Neural-network predictions (not simulated directly):

When MgO41Sn2Ti9Y12 (P1) is calculated with ML-DFT (PBEsol) (remark: without LO-TO splitting), the top optical phonon is 758 cm⁻¹. We ran ML-DFT (r2SCAN) on CsOPS2 (Immm) (remark: without LO-TO splitting) and found that its top optical phonon is 1167 cm⁻¹. We ran ML-r2SCAN+rVV10 on Cs9Pb2Rb3Se8 (R-3m) (remark: without LO-TO splitting) and found that its top optical phonon is 147 cm⁻¹. We ran ML-DFT (r2SCAN) on Li3Se8Y3Zr (R-3m) (remark: without LO-TO splitting) and found that its top optical phonon is 272 cm⁻¹. We ran ML-DFT (r2SCAN) on CuF4Fr2 (Cmce) (remark: without LO-TO splitting) and found that its top optical phonon is 443 cm⁻¹. We ran ML-r2SCANh on B3Nb2O12Ta (P2/c) (remark: without LO-TO splitting) and found that its top optical phonon is 1146 cm⁻¹. When B2Ta3 (P4/mbm) is calculated with ML-DFT (r2SCAN) (remark: without LO-TO splitting), the top optical phonon is 630 cm⁻¹. When Al6Dy10Fe3O36Ta3 (P-1) is calculated with ML-r2SCAN+U (remark: without LO-TO splitting), the top optical phonon is 810 cm⁻¹. When Fe3O2(O2)3 (R-3) is calculated with ML-r2SCAN+U (remark: without LO-TO splitting), the top optical phonon is 915 cm⁻¹. When Ba2BiLaO6 (C2/m) is calculated with ML-r2SCAN+U (remark: without LO-TO splitting), the top optical phonon is 652 cm⁻¹. We ran ML-DFT (r2SCAN) on CeHfMn7O18 (P21) (remark: without LO-TO splitting) and found that its top optical phonon is 760 cm⁻¹. We ran ML-r2SCAN0 on Cl6F2PbPdRb2 (Cc) (remark: without LO-TO splitting) and found that its top optical phonon is 509 cm⁻¹. We ran ML-DFT (r2SCAN) on CdSe2O5 (Pbcn) (remark: without LO-TO splitting) and found that its top optical phonon is 894 cm⁻¹. We ran ML-r2SCAN+rVV10 on C18H20N8NiO2 (P-1) (remark: without LO-TO splitting) and found that its top optical phonon is 3383 cm⁻¹. We ran ML-r2SCAN+rVV10 on AlCr3Ga2MnS10 (C2/c) (remark: without LO-TO splitting) and found that its top optical phonon is 407 cm⁻¹. We ran ML-DFT (r2SCAN) on GaIrLa2 (Amm2) (remark: without LO-TO splitting) and found that its top optical phonon is 169 cm⁻¹. We ran ML-r2SCANh on MgN2Sr2 (P-1) (remark: without LO-TO splitting) and found that its top optical phonon is 547 cm⁻¹. We ran ML-DFT (r2SCAN) on C2HO2Br3 (C2/c) (remark: without LO-TO splitting) and found that its top optical phonon is 2494 cm⁻¹. We ran ML-DFT (r2SCAN) on MnSe4VZr (Cm) (remark: without LO-TO splitting) and found that its top optical phonon is 272 cm⁻¹. When Bi2O7Si2 (Fd-3m) is calculated with ML-hybrid DFT (HSE06) (remark: without LO-TO splitting), the top optical phonon is 797 cm⁻¹. We ran ML-DFT (r2SCAN) on BiO6PdSb (P312) (remark: without LO-TO splitting) and found that its top optical phonon is 653 cm⁻¹. When GeHf (P6_3/mmc) is calculated with ML-DFT (r2SCAN) (remark: without LO-TO splitting), the top optical phonon is 228 cm⁻¹. When LaP3Zn3 (Pnma) is calculated with ML-DFT (r2SCAN) (remark: without LO-TO splitting), the top optical phonon is 344 cm⁻¹. We ran ML-DFT (r2SCAN) on Cs2SnTe4 (Pnma) (remark: without LO-TO splitting) and found that its top optical phonon is 201 cm⁻¹. We ran ML-DFT (r2SCAN) on S12Sr5Ta3 (P-62m) (remark: without LO-TO splitting) and found that its top optical phonon is 412 cm⁻¹. When Ba3MgO6Pt (R-3c) is calculated with ML-DFT (r2SCAN) (remark: without LO-TO splitting), the top optical phonon is 597 cm⁻¹. We ran ML-r2SCAN+rVV10 on Co2K2 (P-62m) (remark: without LO-TO splitting) and found that its top optical phonon is 330 cm⁻¹. When Ca9O24Sr3W4 (Pba2) is calculated with ML-DFT (r2SCAN) (remark: without LO-TO splitting), the top optical phonon is 859 cm⁻¹. When Ca2Mg24Fe3Mo4 (Immm) is calculated with ML-DFT (r2SCAN) (remark: without LO-TO splitting), the top optical phonon is 357 cm⁻¹. We ran ML-r2SCAN+U on MgMnO3 (Cmcm) (remark: without LO-TO splitting) and found that its top optical phonon is 739 cm⁻¹. We ran ML-DFT (r2SCAN) on CuGe3Ir3Zn2 (P3m1) (remark: without LO-TO splitting) and found that its top optical phonon is 264 cm⁻¹. When CGeTi2 (P6_3/mmc) is calculated with ML-DFT (r2SCAN) (remark: without LO-TO splitting), the top optical phonon is 643 cm⁻¹.